The numbers that follow are not calculations or measurements: all are machine-learned estimates of what the specified method would give. Some random noise has been added.

The ML-hybrid DFT (HSE06) binding energy (positive if they attract) (between neutral defects) for an oxygen vacancy adjacent to an yttrium-on-aluminum substitution (VO–YAl) in theta-aluminium oxide is 0.2 eV.
The short answer is that the ML-hybrid DFT (HSE06) association energy for neutral defects (> 0 is attractive) for N_i–Ta_i in silicon (Si) is 2.4 eV.
For a single silver interstitial at the interface of ZrGe on Ge(100) (remark: an idealized interface), we find the ML-DFT (r2SCAN) dopant segregation energy (positive if the dopant prefers the semiconductor interior to every interface site) to be -1.8 eV.
If ML-DFT (r2SCAN) is used for an interface holding 8.5e14 nitrogen atoms per square centimetre between Rh(001) and β-gallia-structured Ga₂O₃(100) (remark: not checked against measurements), the resulting relaxed separation work (lower of the values for leaving the impurity on the film or on the substrate) is 0.0 J/m2.
